## Fm-3m YP(100) on P-3m1 Hf2N2S(01-11), fit 3
ML-r²SCAN+rVV10 results
remark: this method failed a lab check
work of separation: 1.05 J/m²

## CuTeAs2 [#122], neutral As monovacancy (V_As), As-rich
ML-r²SCAN+rVV10 results
formation energy: 0.66 eV

## amorphous Si65Sr35 oxynitride with 16% N
ML-r2SCAN results
remark: a learned potential made the glass
formation energy: -2.75 eV/atom

## Mg3Ag3In8 [Immm]
ML-r2SCAN results
phonon-limited resistivity at 300 K: 17.7 μΩ cm

## β-Al1.5In0.25Ga0.25O3/β-Al1.25In0.25Ga0.5O3 on β-Al1.5Ga0.5O3(010)
an ML model of a dielectric-dependent hybrid with spin–orbit coupling results
remark: this method failed a lab check
hole barrier from the first layer into the second: -0.05 eV

## c-BN (110) on a TiH2 (101) substrate
ML-r²SCAN+rVV10 results
remark: this method failed a lab check
work of separation: 1.65 J/m²

## amorphous In72Sn21W7 oxide
ML-r2SCAN results
remark: a learned potential made the glass
static dielectric constant: 16.6

## CaAl2O4 [P21/m], Se on O's site
ML-r²SCAN with HSE06 band edges results
remark: further charges may be stable
transition level above valence band (0/-1): 6.06 eV

## amorphous SiO2/HfO2 interface modified by an oxide layer of 75 at.% W and 25 at.% In on a cation basis
ML-r2SCAN results
remark: a learned potential made the glass; this method failed a lab check; the HfO2 is largely crystalline
threshold shift: -0.209 V

## BaLiCrSe3 [#63]
ML-HSE06 results
predicted band gap: 1.15 eV

## Rb3AgO3 [#2], (011) surface plane
ML-r²SCAN+rVV10 results
surface energy: 0.40 J/m2

## Y2HfO5 [Pnma], (001) surface, from the bulk band edges
ML-HSE06 results
ionization energy: 7.39 eV

## KLaSiS4 [#4], (113) surface plane
ML-r2SCAN results
ionization energy: 5.42 eV

## SrY2Al2O7 [I4/mmm], at 300 K
ML-r2SCAN results
isotopically pure lattice thermal conductivity: 7.0 W/(m K)

## non-crystalline Ga–Ge–Se (10 at.% Ga, 33 at.% Ge and 57 at.% Se)
an ML model of a learned potential results
density: 4.59 g/cm³

## B12H8Cl2CoN4 [#2]
ML-r²SCAN+rVV10 results
formation energy: -0.38 eV/atom

## Ca5SeS4 [#12]
ML-r2SCAN results
mean electron effective mass: 0.42 m_e

## amorphous Si80Al20 oxynitride with 37% N
an ML model of a learned potential results
density: 2.67 g/cm³

## Ga8Ir2Zn [#12], (110) surface plane
ML-r2SCAN results
work function: 4.28 eV

## BiCr on a-ZrO2
ML-r2SCAN results
remark: a learned potential made the glass; this method failed a lab check
effective work function: 4.26 eV

## Zn2Fe2OS3 [#115]
ML-HSE06 results
electronic permittivity: 5.52

## Hg2C2S3I4 [#14], (011) surface plane
ML-r²SCAN+U results
ionization energy: 6.11 eV

## MoTe2 monolayer/Nb2CS2 interface
ML-r²SCAN+rVV10 results
unrelaxed work of separation: 0.36 J/m²

## BaMg2Zr2O7 [#44], (100) surface plane, from the bulk band edges
ML-HSE06 results
ionization energy: 5.79 eV

## amorphous Si55Ni33P12 oxynitride with 59% N
ML-r²SCAN+rVV10 results
remark: a learned potential made the glass
Young's modulus: 150 GPa

## PtGe2 contact to 6H-SiC (0001)
ML-r2SCAN results
interface energy: 1.33 J/m²

## (H3O)4(SeO4)2·9H2O [#8]
ML-HSE06 results
predicted band gap: 6.38 eV

## YFeO3 (110) on a Cs2HgO2 (101) substrate, lattice match 2
ML-r²SCAN+rVV10 results
remark: this method failed a lab check
work of separation: 0.83 J/m²

## a-La0.7Y0.3O1.29N0.14/GaN
ML-r²SCAN with hybrid band edges results
remark: a learned potential made the glass; this method failed a lab check
electron barrier: 1.20 eV

## NaCa2YTi3ZrO12 [#76], (100) surface plane
ML-r2SCAN results
ionization energy: 5.65 eV

## La12Y3AgGe7S35 [#166]
ML-r2SCAN results
mean linear thermal expansion at 300 K: 11.1 ppm/K

## RbTi3Mo10S26 [#176], (10-10) surface plane
ML-r2SCAN results
adsorption energy of CO by r2SCAN: -1.69 eV